an ML model of the study of adsorption in HSE06 (starting from r2SCAN's structures) gives the (1 1 0) facet of RbH3Ag2 (space group Pmmn, #59) an OH adsorption energy (HSE06) of 0.6 eV. ML-r2SCAN gives PdMo2 (space group Pmmn, #59) a bulk resistivity at room temperature of 22 μΩ·cm. ML-r2SCAN predicts that Na2P2S6 (space group P-1, #2) has a static dielectric constant of 7. ML-r2SCAN+rVV10 predicts that the (1 0 0) facet of KAs4O6I (space group C2, #5) (from the bulk band edges) has an IP of 5.8 eV. ML-r2SCAN with HSE06 band edges gives a Pb_Bi center in CuBi2KS4 (space group Cmc2_1, #36) (remark: further charges may be stable) a (+/0) charge transition level above the VBM of 0.3 eV. ML-r2SCAN predicts that a neutral Se vacancy in BiScSe3 (space group Pnma) (Se-rich) has a formation energy E_f of 2.1 eV. ML-r2SCAN gives PdAg6 (space group R-3m) an estimated band gap of 0.0 eV. ML-r2SCAN gives melt-quenched amorphous In0.08Si0.23Te0.69 (remark: a learned potential made the glass) a static k value of 14. ML-r2SCAN gives Be4BO4N (space group R3m, #160) an estimated band gap of 7.0 eV. an ML model of a dielectric-dependent hybrid + spin-orbit coupling predicts that the junction between β-(In0.25Ga0.75)2O3 and β-Al0.5In0.25Ga1.25O3 on β-Al0.5In0.25Ga1.25O3(−201) (remark: this method failed a lab check) has a conduction band offset (β-Al0.5In0.25Ga1.25O3 relative to β-In0.5Ga1.5O3) of 0.4 eV. ML-DD-RSH-CAM gives a Ni_Cd center in CdK2SiO4 (space group Pca2_1, #29) (remark: further charges may be stable) a (+/0) charge transition level above the VBM of 2.6 eV. ML-r2SCAN+rVV10 gives WB2(0001) [P6_3/mmc] deposited on GeF2(101) [P2_12_12_1] (remark: this method failed a lab check) an interface separation energy of 2.2 J/m².